Values estimated by a neural network for known or invented materials (not first-principles results):

tetragonal Sn₂Li₃Na₉Cl₁₆ in I-42m
functional: ML-r2SCAN meta-GGA
hole effective mass m_h*: 1.98 m_e

tetragonal Sr₂Cs₃F₇ in I4/mmm
functional: ML-r2SCAN meta-GGA
hole effective mass m_h*: 8.2 m_e

orthorhombic Ga₉TlCs₂Cl₂₄ in Pmn2₁
functional: ML-r2SCAN+rVV10
hole effective mass m_h*: 14.5 m_e

triclinic Ge₉H₆O₈Ba₂ in P-1
functional: ML-r2SCAN+rVV10
hole effective mass m_h*: 2.37 m_e

monoclinic AcNa₂F₅ in P2₁
functional: ML-r2SCAN meta-GGA
hole effective mass m_h*: 8.4 m_e

triclinic Mo₁₀Ag₂Cu₁₆SeO₄₂ in P-1
functional: ML-r2SCAN meta-GGA
hole effective mass m_h*: 14.8 m_e

monoclinic SnAlInO₄ in Pc
functional: ML-r2SCAN+rVV10
hole effective mass m_h*: 1.68 m_e

monoclinic Cd₂Zn₇MgCl₁₆ in P2/c
functional: ML-r2SCAN+rVV10
hole effective mass m_h*: 2.67 m_e

tetragonal SrRb₂I₂Br₂ in I4/mmm
functional: ML-r2SCAN+rVV10
hole effective mass m_h*: 2.93 m_e

Fr2Rb3Bi5Mo10O40 in P21/c
functional: ML-r2SCAN meta-GGA
hole effective mass m_h*: 6.8 m_e

tetragonal HfNa₄Se₄ in P4₂/nmc
functional: ML-r2SCAN+rVV10
hole effective mass m_h*: 2.62 m_e

monoclinic YSr₂AsO₆ in P2₁/c
functional: ML-r2SCAN meta-GGA
hole effective mass m_h*: 4.5 m_e

trigonal Ni₃Mn₂Mg₁₅O₂₀ in P3m1
functional: ML-r2SCAN meta-GGA
hole effective mass m_h*: 9.1 m_e

tetragonal Rb₃PtO₈ in I-42m
functional: ML-r2SCAN meta-GGA
hole effective mass m_h*: 12.3 m_e

triclinic SnGa₃NaTe₅Se₃ in P-1
functional: ML-r2SCAN+rVV10
hole effective mass m_h*: 0.96 m_e

monoclinic GaBiSr₃O₆ in P2₁/c
functional: ML-r2SCAN meta-GGA
hole effective mass m_h*: 1.44 m_e